Q: What does ML-DFT-HSE06 give for Ca5Cu2N4 [P4/ncc]?
A: The predicted band gap is 1.31 eV.

Q: What does ML-HSE06+D3 give for K2Ir(NH3)Cl5 [Pnma]?
A: The predicted band gap is 3.57 eV.

Q: What does ML-DD-r2SCANH with spin-orbit coupling give for PbYO2I [I4mm]?
A: The predicted band gap is 3.61 eV.

Task: estimate the ML-DFT-HSE06 result for Ta49As6Se17 [Pm].
Answer: predicted band gap 0.00 eV

Task: estimate the ML-DFT-HSE06 result for C13H15BrO3 [P1].
Answer: predicted band gap 4.61 eV

Task: estimate the ML-DFT-HSE06 result for CrSeBr [Pmma].
Answer: predicted band gap 1.13 eV

Q: What does ML-GW (G0W0 from r2SCAN) give for Mg3CuNi4S8 [C2]?
A: The predicted band gap is 0.59 eV.

Task: estimate the ML-DFT-HSE06 result for TlScF4 [C2/c].
Answer: predicted band gap 5.42 eV

Task: estimate the ML-DFT-HSE06 result for HgPa2F9 [P-3].
Answer: predicted band gap 0.06 eV

Task: estimate the ML model of an optimally tuned hybrid with spin-orbit coupling result for fischesserite Ag3AuSe2.
Answer: predicted band gap 0.79 eV

Q: What does ML-DFT-HSE06 give for CsMo3I3Cl4 [P-31c]?
A: The predicted band gap is 3.42 eV.

Task: estimate the ML-DFT-HSE06 result for ZnAlF5 [C2/c].
Answer: predicted band gap 7.92 eV

Q: What does ML-HSEsol give for BaZnSbTe4 [P-1]?
A: The predicted band gap is 0.75 eV.

Task: estimate the ML-HSEsol result for TiCr2GeAu2Se6 [Cmcm].
Answer: predicted band gap 0.41 eV

Q: What does ML-DFT-HSE06 give for CsAgSe [R-3]?
A: The predicted band gap is 2.35 eV.

Q: What does ML-DFT-HSE06 give for Y7In3N2 [I4/mmm]?
A: The predicted band gap is 0.00 eV.